Estimates from a network trained on simulations for real and hypothetical materials:

YTaIr2Sb2 (Pmm2) | ML-r2SCAN | maximum IR mode intensity: 321 km/mol
AuTiF6 (P-1) | ML-r²SCAN and HSE06 | maximum IR mode intensity: 1322 km/mol
BiCs3 (Fm-3m) | ML-r2SCAN | maximum IR mode intensity: 205 km/mol
C5H11NO2S (C2/c) | ML-r²SCAN+rVV10 and r²SCAN | maximum IR mode intensity: 920 km/mol
Mg4PoSe3 (P-6m2) | ML-r2SCAN | maximum IR mode intensity: 1506 km/mol
Ti3HfCaO9 (P-6c2) | ML-r2SCAN | maximum IR mode intensity: 5579 km/mol
YCsS2 (P6_3/mmc) | ML-r2SCAN | maximum IR mode intensity: 1280 km/mol
Ti3SnO8 (P63mc) | ML-r²SCAN+U and HSE06 | maximum IR mode intensity: 5186 km/mol
C10H6CuN4CoS4 (P4_2/mmc) | ML-r²SCAN+U+rVV10 and HSE06 | maximum IR mode intensity: 1054 km/mol
ZnCa2SbAs (C2/c) | ML-r²SCAN+rVV10 and r²SCAN | maximum IR mode intensity: 372 km/mol
Hf2SbHOF8 (P-1) | ML-r²SCAN+rVV10 and r²SCAN | maximum IR mode intensity: 1103 km/mol
MgSr2P4 (Fdd2) | ML-r²SCAN+rVV10 and r²SCAN | maximum IR mode intensity: 345 km/mol
MoGd4SeO11 (C2/c) | ML-r2SCAN | maximum IR mode intensity: 1937 km/mol
GdKPo2 (R-3m) | ML-r²SCAN+rVV10 and r²SCAN | maximum IR mode intensity: 403 km/mol
Ti3Ca2O8 (C2/m) | ML-r2SCAN | maximum IR mode intensity: 3203 km/mol
VO5Se (P4/n) | ML-r²SCAN+U+rVV10 and HSE06 | maximum IR mode intensity: 2817 km/mol
BiVP2O8 (C2) | ML-r²SCAN+U and HSE06 | maximum IR mode intensity: 2292 km/mol
SnIn3ZnP5 (C222) | ML-r2SCAN | maximum IR mode intensity: 963 km/mol
Fe4MnO8 (R-3m) | ML-r²SCAN+U and HSE06 | maximum IR mode intensity: 4693 km/mol
Ga7F13 (P-1) | ML-r²SCAN+U and HSE06 | maximum IR mode intensity: 731 km/mol
BaUO3 (Pm-3m) | ML-r²SCAN+U and HSE06 | maximum IR mode intensity: 3060 km/mol
Mg4Cu2Sr9O14 (C2/m) | ML-r2SCAN | maximum IR mode intensity: 2263 km/mol
ReBaOF4 (Pbcm) | ML-r²SCAN+U and HSE06 | maximum IR mode intensity: 693 km/mol
Sr5B4TeO14 (P4/mnc) | ML-r2SCAN | maximum IR mode intensity: 4328 km/mol
TlBiF4 (P21/c) | ML-r2SCAN | maximum IR mode intensity: 373 km/mol
Co3V6Nb4Te8O46 (P1) | ML-r²SCAN+U and HSE06 | maximum IR mode intensity: 5114 km/mol
PdSr6Se5 (C2/m) | ML-r²SCAN+rVV10 and r²SCAN | maximum IR mode intensity: 484 km/mol
Ta6OsHfLa4Rb4O28 (Cm) | ML-r2SCAN | maximum IR mode intensity: 4524 km/mol
AlCd2BiO6 (R3) | ML-r2SCAN | maximum IR mode intensity: 2029 km/mol
LaW(SO4)2 (C2) | ML-r²SCAN+U and HSE06 | maximum IR mode intensity: 2069 km/mol
Au2AgNaF8 (I-4) | ML-r²SCAN+rVV10 and r²SCAN | maximum IR mode intensity: 597 km/mol
Bi6Zn4O19 (I23) | ML-r2SCAN | maximum IR mode intensity: 4720 km/mol